Surrogate-model predictions for real and hypothetical materials (not first-principles results).

Calculations on the (110) face of melilite-type Dy$_2$Be$_2$GeO$_7$ (from the bulk band edges) with ML-HSE06 hybrid DFT (remark: 4f levels left out) yield a valence band maximum below the vacuum level of 7.40 eV.
Calculations on SrRh$_2$O$_6$ (space group P$\bar{3}$1m) with ML-HSE06 hybrid DFT yield an electronic dielectric constant of 10.6.
Calculations on amorphous Ta36Y31Si19Al14 oxide with an ML model of a learned potential yield a density (d) of 5.44 g/cm^3.
Calculations on monolayer ZrNCl on TiS2 with ML-r2SCAN+rVV10 with HSE06 band edges (remark: this method failed a lab check) yield an n-SBH of 1.37 eV.
Calculations on the hexagonal AuSn(0001)/tetragonal Ca$_3$BN$_3$(100) interface with ML-r2SCAN+rVV10 with HSE06 band edges (remark: this method failed a lab check) yield an n-SBH of 0.82 eV.
Calculations on UCu$_4$Re$_7$Si$_2$W (space group Cmmm) with ML-r2SCAN meta-GGA yield a resistivity ρ at 300 K of 57 μΩ-cm.
With ML-r2SCAN meta-GGA, we obtain for As and S on each other's sites in Zn3As2Se4S4 (space group P1) (charge: 0) an energy required to interchange two atoms on nearby lattice sites of 2.07 eV.
With ML-r2SCAN meta-GGA, we obtain for V$_2$FeCo$_2$ (space group Cmc2$_1$) a free-carrier plasma frequency of 2.33 eV.
With ML-r2SCAN+rVV10, we obtain for amorphous Si$_{0.81}$B$_{0.19}$O$_x$ (remark: a learned potential made the glass) a mass per unit volume of 2.13 g/cm^3.
Calculations on WGe$_2$ on top of GaP(110) with ML-r2SCAN meta-GGA yield an interfacial energy per unit area (γ$_{int}$) of 1.20 J m⁻².
With ML-r2SCAN+rVV10, we obtain for SrMgCl$_4$ (space group I4$_1$/a) a bulk elastic modulus of 37.7 GPa.
With ML-r2SCAN+rVV10, we obtain for PtC$_4$O$_4$·2H$_2$O (space group P2$_1$/c) a m$_e$* of 3.6 m_0.